Estimates from a network trained on simulations for possibly hypothetical materials (not simulated directly):

At the ML-r2SCAN level, one copper and one gadolinium atom with their lattice sites swapped in Gd4Cu2SO7 [Cmce, #64] (charge: 0) shows a formation energy of a close antisite pair of 2.47 eV.

According to ML-r2SCAN, one gallium and one strontium atom with their lattice sites swapped in SrGa2F8 [I422, #97] (charge: 0) has a formation energy of a close antisite pair of 3.78 eV.

At the ML-r²SCAN+U level, one molybdenum and one lanthanum atom with their lattice sites swapped in La3Sc2Mo2O12 [P-6, #174] (charge: 0) shows a formation energy of a close antisite pair of 2.99 eV.

According to ML-r²SCAN+rVV10, Cu and Na on each other's sites in NaCuTiSe3 [P21/m] (charge: 0) has a formation energy of a close antisite pair of 1.48 eV.

At the ML-r2SCAN level, one zinc and one germanium atom with their lattice sites swapped in Nd2ZnGe2 [P4/mbm, #127] (charge: 0) shows a formation energy of a close antisite pair of 0.99 eV.

According to ML-r2SCAN, Ba and Se on each other's sites in Ba2Al2Se5 [P21/c] (charge: 0) has a formation energy of a close antisite pair of 5.45 eV.

At the ML-r2SCAN level, Nb and N on each other's sites in Nb3N2 [I-4m2] (charge: 0) shows a formation energy of a close antisite pair of 8.82 eV.

At the ML-r²SCAN+rVV10 level, Ga and In on each other's sites in In3GaSb4 [P-43m] (charge: 0) shows a formation energy of a close antisite pair of -0.10 eV.

According to ML-r2SCAN, Sr and Nb on each other's sites in Sr2NbN3 [C2/c] (charge: 0) has a formation energy of a close antisite pair of 3.79 eV.

According to ML-r2SCAN, one tantalum and one phosphorus atom with their lattice sites swapped in Ta7PS13 [P63, #173] (charge: 0) has a formation energy of a close antisite pair of 2.82 eV.

According to ML-r2SCAN, one tin and one aluminum atom with their lattice sites swapped in Zr5AlSn3 [P63/mcm, #193] (charge: 0) has a formation energy of a close antisite pair of 1.00 eV.

At the ML-r2SCAN level, one chlorine and one oxygen atom with their lattice sites swapped in YOCl [P21/c, #14] (charge: 0) shows a formation energy of a close antisite pair of 3.41 eV.